ML estimates (not calculations).

[ML-r2SCANh] BaSrIn8Ge3Se8 [I-42d]: high-frequency dielectric constant = 9.3
[ML-HSE06] CAsOF7 [P4/mmm]: high-frequency dielectric constant = 1.86
[ML-HSE06] Rb2CeAcS4 [P2/m]: high-frequency dielectric constant = 3.95
[ML-r2SCAN] BaGe2NbN5 [Pna21]: high-frequency dielectric constant = 5.71
[ML-r2SCAN] FrPb(CO3)F [P-6m2]: high-frequency dielectric constant = 3.24
[ML-r2SCAN] YSF (yttrium fluorosulfide) [R-3m]: high-frequency dielectric constant = 4.56
[ML-HSE06] RbLiZnSe2 [I-4m2]: high-frequency dielectric constant = 4.55
[ML-HSE06] AlO (aluminum monoxide) [P41212]: high-frequency dielectric constant = 3.12
[ML-r2SCANh] Rb2CeW3O12 [R-3m]: high-frequency dielectric constant = 4.50
[ML-HSE06] Sm2Te3 (samarium(III) telluride) [Pnma]: high-frequency dielectric constant = 10.4
[ML-r2SCAN] Y2O2S (yttrium oxysulfide) [Pnnm]: high-frequency dielectric constant = 4.81
[ML-r2SCAN] AgCuAl2Se4 [I-4]: optical dielectric constant calculated with r2SCAN = 6.61
[ML-r2SCAN] Au8GeS6 [Pna21]: optical dielectric constant calculated with r2SCAN = 8.6
[ML-HSE06] Nb3Rh(PO4)6 [R3]: high-frequency dielectric constant = 3.27
[ML-HSE06] La4Ga2O9 cuspidine: high-frequency dielectric constant = 3.58
[ML-HSE06] Ba3PO2N2F [C2/c]: high-frequency dielectric constant = 3.58
[ML-HSE06] In4TeO5 [I4/m]: high-frequency dielectric constant = 5.76
[ML-HSE06] Sr3Ge2O7 [Ima2]: high-frequency dielectric constant = 3.34
[ML-r2SCAN] Ca2MgMoO6 [I4/m]: high-frequency dielectric constant = 4.50
[ML-r2SCAN] GeNF [Pmmn]: optical dielectric constant calculated with r2SCAN = 3.69
[ML-r2SCAN] ScGa2AlO6 [C2/c]: high-frequency dielectric constant = 3.70
[ML-r2SCAN and r2SCAN+rVV10] Si12Ge18Sb5As15 [P21/m]: high-frequency dielectric constant = 12.4
[ML-HSE06, on the structure from r2SCAN] Ti6Pt7O26 [C2/c]: high-frequency dielectric constant (HSE06) = 7.01
[ML-r2SCAN] CoSi3P3 [Cm]: high-frequency dielectric constant = 16.3
[ML-HSE06] SrBi4O6 [P21/m]: high-frequency dielectric constant = 5.51
[ML-r2SCAN and r2SCAN+rVV10] Rb2Ac4Al4S13 [P-1]: high-frequency dielectric constant = 4.60
[ML-r2SCAN+U and HSE06] CaCo2BiO4 [C2]: high-frequency dielectric constant = 5.60
[ML-r2SCAN] RbGd(SeO4)2 [C2/m]: high-frequency dielectric constant = 2.65
[ML-r2SCAN] TeAu3S2O9 [Pnma]: optical dielectric constant calculated with r2SCAN = 4.39
[ML-HSE06] Mn3Sc2Si3O12 [Cc]: high-frequency dielectric constant = 3.37
[ML-r2SCAN and r2SCAN+rVV10] BaAgYTe3 [P21/m]: high-frequency dielectric constant = 7.50
[ML-r2SCAN and r2SCAN+rVV10] Na3Sr3AlN4 [P63mc]: high-frequency dielectric constant = 5.04